A fitted model's guesses for materials that may not exist (not simulated directly).

formula, symmetry, method, electron mass (in the ab plane) [m_e]
KCoO2, R-3c, ML-r2SCAN meta-GGA, 1.92
Mg4TcN5, I4, ML-r2SCAN meta-GGA, 1.84
Na2FeP2O7, P-421m, ML-r2SCAN+U, 23.2
NiBa2Ti3P6O24, No. 146, ML-r2SCAN+U, 25.5
YSc3Tl3S8, No. 166, ML-r2SCAN+rVV10, 0.80
SrCu2P2O8, No. 148, ML-r2SCAN+U, 16.4
KSbTeO6, No. 149, ML-r2SCAN meta-GGA, 0.45
MoScBa2O6, No. 139, ML-r2SCAN+U, 0.90
FrRbZrF6, P312, ML-r2SCAN meta-GGA, 0.61
IrRbCs2Cl6, No. 87, ML-r2SCAN+rVV10, 1.53
OsCaF6, No. 166, ML-r2SCAN meta-GGA, 24.2
In4BiCsS8, No. 160, ML-r2SCAN meta-GGA, 0.241
La3Ga5HfO14, P321, ML-r2SCAN meta-GGA, 0.49
Ni5Co5V4Ti6Sb10, No. 146, ML-r2SCAN meta-GGA, 3.6
RbSrPuU3O12, I4mm, ML-r2SCAN meta-GGA, 18.4
CaCoP2O8, No. 148, ML-r2SCAN+U, 11.0
ordered In0.5Ga0.5CdSe2, No. 121, ML-r2SCAN+rVV10, 0.199
Hg2CaCs3F9, No. 164, ML-r2SCAN meta-GGA, 0.51
ordered Sr0.5Ca0.5F2, No. 166, ML-r2SCAN meta-GGA, 0.54
ordered Cs0.25Li0.25K0.5I, No. 121, ML-r2SCAN+rVV10, 0.36
Na3IBr2, No. 164, ML-r2SCAN+rVV10, 0.33
Rb2Ge2SbAs, P3m1, ML-r2SCAN+rVV10, 0.160
CrSb3(AsO4)6, R3, ML-r2SCAN meta-GGA, 0.54
YLi3NaSi3S8, No. 166, ML-r2SCAN meta-GGA, 0.66